Machine-learning estimates, not calculations

Compound  Method  Remark  Work of separation [J/m²]
cubic Pd(111)/orthorhombic SrCaSi(001) interface  ML-estimated r2SCAN+rVV10  this method failed a lab check: work of separation  3.03
tetragonal FePt(001)/cubic SrN2O6(100) interface  ML-estimated r2SCAN+rVV10  this method failed a lab check: work of separation  3.81
tetragonal Mo2N(001)/tetragonal LaOCl(001) interface  ML-estimated r2SCAN+rVV10  this method failed a lab check: work of separation  0.75
F-43m BeTe(100) on Fm-3m CaTe(100)  ML-estimated r2SCAN+rVV10  -  0.5
orthorhombic Ba2PdF6(100)/cubic ZnRh2O4(100) interface  ML-estimated r2SCAN+rVV10  -  1.66
Pm-3n Nb3Au(110) on Pm-3m LuPd(110)  ML-estimated r2SCAN+rVV10  -  3.18
Ta(110) on YAlO3(010) (orthorhombic perovskite structure)  ML-estimated r2SCAN+rVV10  this method failed a lab check: a work of adhesion's change between two substrates  2.85
rhombohedral CsICl2(01-12)/rhombohedral Ba3Nb2O8(0001) interface  ML-estimated r2SCAN+rVV10  -  0.26
orthorhombic Pd2B(110)/hexagonal Sm(0001) interface  ML-estimated r2SCAN+rVV10  -  3.07
tetragonal Ba2PbO4(001)/orthorhombic Ag2SO4(001) interface  ML-estimated r2SCAN+rVV10  -  0.82
Li(110) on B2O3(01−11) (trigonal boria structure)  ML-estimated r2SCAN+rVV10  this method failed a lab check: a work of adhesion's change between two substrates  1
Pm-3m YbIn(111) on R-3c Ti2O3(11-20)  ML-estimated r2SCAN+rVV10  -  1.73
cubic Fe3Al(110)/hexagonal YGa2(10-11) interface  ML-estimated r2SCAN+rVV10  -  2.79
trigonal Ac2O3(0001)/cubic MgS(100) interface  ML-estimated r2SCAN+rVV10  -  1.26
I4/mcm TiSb2(112) on P3121 GeO2(10-10)  ML-estimated r2SCAN+rVV10  this method failed a lab check: work of separation  2.52
hexagonal C(0001)/cubic BaSnO3(110) interface  ML-estimated r2SCAN+rVV10  this method failed a lab check: work of separation  0.36